# Values estimated by a neural network for possibly hypothetical materials (not simulated directly)

Calculations on the (001) surface of Sr3Au2Se6 (space group C2/c) (from the bulk band edges) with ML-r2SCAN+rVV10 yield an ionization potential of 5.08 eV.